{"formula": "amorphous Si72N28 at 2.586 g/cm³", "xc": "ML-r2SCAN meta-GGA", "remark": "a learned potential made the glass", "static dielectric constant": 15.0}
{"formula": "amorphous GeSb (atomic ratio Ge:Sb = 45:55)", "xc": "an ML model of a learned potential", "dens. [g/cm³]": 5.50}
{"formula": "K2NaIn3I6", "sg": "C2/m", "case": "(10-1) surface", "xc": "ML-r2SCAN meta-GGA", "surface energy per unit area [J/m^2]": 0.11}
{"formula": "La2PtSe", "sg": "Cmcm, #63", "xc": "ML-r2SCAN meta-GGA", "formation enthalpy [eV/atom]": -1.71}
{"formula": "RuNbZn4", "sg": "C2/m, #12", "xc": "ML-r2SCAN meta-GGA", "formation enthalpy [eV/atom]": -0.16}
{"formula": "Zr4InN", "sg": "P2/m, #10", "case": "(120) slab", "xc": "ML-r2SCAN meta-GGA", "surface energy per unit area [J/m^2]": 1.66}
{"formula": "Zn2MnV3O8", "sg": "C2/m, #12", "case": "Mn and V on each other's sites, charge: 0", "xc": "ML-r2SCAN+U", "antisite pair formation energy (nearby sites) [eV]": 0.24}
{"formula": "TiB on O-terminated diamond(111)", "xc": "ML-r2SCAN meta-GGA", "energy per unit interface area [J/m^2]": -6.04}
{"formula": "Sr5ZrAl6", "sg": "Cmmm, #65", "xc": "ML-r2SCAN meta-GGA", "G [GPa]": 25.2}
{"formula": "amorphous Ta60Hf40 oxynitride with 59% N", "xc": "ML-r2SCAN meta-GGA", "remark": "a learned potential made the glass", "static dielectric constant": 26.2}
{"formula": "MgIrNbO6", "sg": "P42nm, #102", "xc": "ML-r2SCAN meta-GGA", "effective mass (holes) [m_e]": 4.4}
{"formula": "amorphous Y26.6Zr6.9Bi5O61.4", "xc": "ML-r2SCAN meta-GGA", "remark": "a learned potential made the glass", "static dielectric constant": 21.0}
{"formula": "2L-PbAsS3", "xc": "ML-r2SCAN+rVV10", "remark": "this method failed a lab check", "work of adhesion [J/m^2]": 0.307}
{"formula": "interface of β-(AlxGa1−x)2O3 (x = 0.75) with β-(AlxGa1−x)2O3 (x = 0.625), coherently strained to (010)-oriented β-Ga2O3", "xc": "an ML model of a dielectric-dependent hybrid+SOC", "remark": "this method failed a lab check", "valence-band offset (β-Al1.5Ga0.5O3 minus β-Al1.25Ga0.75O3) [eV]": -0.06}
{"formula": "NaTlF4", "sg": "P3, #143", "xc": "ML-r2SCAN+rVV10", "formation enthalpy [eV/atom]": -2.45}
{"formula": "amorphous Si60P21B19 oxide", "xc": "ML-r2SCAN meta-GGA", "remark": "a learned potential made the glass", "static dielectric constant": 3.94}
{"formula": "Mg6Sn5P12", "sg": "I-43m, #217", "xc": "ML-HSE06 hybrid DFT", "high-frequency dielectric constant": 8.8}
{"formula": "RbPrMgSe3", "sg": "Cmcm, #63", "case": "(010) slab", "xc": "ML-r2SCAN+rVV10", "remark": "4f levels left out", "E_vac − E_VBM [eV]": 3.93}
{"formula": "grossular (Ca3Al2Si3O12)", "case": "terbium substitutional on calcium (TbCa)", "xc": "ML-HSE06 hybrid DFT", "remark": "further charges may be stable; 4f levels left out", "trap level E_t − E_v (+1/0) [eV]": 6.30}
{"formula": "Na4PbO4", "sg": "P-1, #2", "case": "aluminum substitutional on lead (AlPb), defect formation energy minimized over growth conditions", "xc": "ML-r2SCAN with HSE06 band edges", "remark": "further charges may be stable", "E_form (E_F at midgap) [eV]": 0.70}
{"formula": "Chevrel phase TmMo6Se8", "xc": "ML-DFT (PBEsol)", "G [GPa]": 38.2}
{"formula": "V4Ga3PdRu7", "sg": "P4/nmm", "xc": "ML-r2SCAN meta-GGA", "G [GPa]": 107}
{"formula": "BaLa2PtO5", "sg": "P4/mbm", "case": "Zr on La's site", "xc": "ML-r2SCAN with HSE06 band edges", "remark": "further charges may be stable", "trap level E_t − E_v (0/-1) [eV]": 2.88}
{"formula": "YNiGe", "sg": "Pnma, #62", "case": "(130) slab", "xc": "ML-RPBE", "adsorption energy of atomic hydrogen at the GGA-RPBE level [eV]": -0.66}